| Formula | Symmetry | System | Functional | Remark | Result |
|---|---|---|---|---|---|
| cubic tantalum (100)/tetragonal bismuth oxyfluoride (001) stack | - | - | ML-r2SCAN+rVV10 | this method failed a lab check | W_sep 1.53 J/m2 |
| cubic cobalt disilicide (111)/rhombohedral IGZO (11-20) interface | - | - | ML-r2SCAN+rVV10 with HSE06 band edges | this method failed a lab check | barrier height Φ_Bn -0.13 eV |
| orthorhombic Cu2Ga2O5 | No. 33 | - | ML-HSE06 | - | ε_inf 4.08 |
| P-6m2 LiPd(10-11) on Fm-3m K2PtCl6(100), fit 4 | - | - | ML-r2SCAN+rVV10 | this method failed a lab check | W_sep 0.63 J/m2 |
| tetragonal magnesium fluoride (110)/tetragonal copper indium sulfide (110) stack | - | - | ML-r2SCAN+rVV10 | this method failed a lab check | W_sep 0.47 J/m2 |
| α-FeSi2/germanium (100) metal-semiconductor junction | - | - | ML-r2SCAN with HSE06 band edges | this method failed a lab check | barrier height Φ_Bn 0.65 eV |
| LaMg3ScZn2In6 | P4/mmm | - | ML-r2SCAN | - | estimated energy band gap 0.00 eV |
| La12W4O25Cl10 | P1 | - | ML-r2SCAN+rVV10 | - | effective mass of holes 7.5 m₀ |
| Sb10H9Cl2N3Mg | P-1 | - | ML-r2SCAN+rVV10 | - | electron effective mass m* 0.56 m₀ |
| indium monoselenide (0001) (P63/mmc)/triclinic In4Sn3O12 (001) junction | - | - | ML-r2SCAN+rVV10 with HSE06 band edges | - | hole barrier from InSe into In4Sn3O12 2.05 eV |
| Lu3Sc | P63/mmc | neutral Lu vacancy, Lu-rich | ML-r2SCAN | - | E_f 2.05 eV |
| bilayer SnSiTe | - | - | ML-r2SCAN+rVV10 | this method failed a lab check | work of separation W_sep 0.329 J/m2 |
| non-crystalline (SrO)0.5(ZrO2)0.39(SiO2)0.11 | - | - | ML-r2SCAN+rVV10 | a learned potential made the glass | Young's modulus 76 GPa |
| monoclinic Nb3Te4 | No. 12 | - | ML-r2SCAN | - | formation energy per atom -0.51 eV atom⁻¹ |
| tetragonal Mg2Ge3 | No. 116 | - | ML-r2SCAN | without LO-TO splitting | highest phonon wavenumber at q = 0 (without LO–TO splitting) 291 1/cm |
| orthorhombic strontium hydride (011)/cubic indium phosphide (110) stack | - | - | ML-r2SCAN+rVV10 | this method failed a lab check | W_sep 1.17 J/m2 |
| hexagonal SrPd5 (10-10)/trigonal silicon nitride (10-10) interface | - | - | ML-r2SCAN+rVV10 with HSE06 band edges | this method failed a lab check | barrier height Φ_Bn 4.30 eV |
| orthorhombic CuHgInTe3 | No. 20 | (1 1 0) surface, from the bulk band edges | ML-r2SCAN+rVV10 | - | ionisation energy 4.81 eV |
| GaP0.25As0.75/AlSb0.4375P0.5625 heterostructure, strained to GaSb (001) | - | - | ML-HSE06 + SOC | this method failed a lab check | hole barrier from GaAs0.75P0.25 into AlP0.5625Sb0.4375 0.31 eV |
| Li2Cd(CO3)2 | R-3 | neutral O vacancy, O-rich | ML-HSE06 | - | E_f 4.34 eV |
| Hf4GeB6 | P-6m2 | - | ML-PBEsol | - | electron-phonon resistivity at 300 K 14.4 uOhm cm |
| 1L zirconium disulfide contacted by chromium (100) | - | - | ML-r2SCAN+rVV10 | - | work of separation without relaxation 3.77 J/m2 |
| ErSb3Se6 | P21/m | - | ML-HSE06 | 4f levels left out | estimated energy band gap 1.04 eV |
| cubic YMg (100)/rhombohedral GST124 (0001) interface | - | - | ML-r2SCAN+rVV10 with HSE06 band edges | this method failed a lab check | barrier height Φ_Bn 0.05 eV |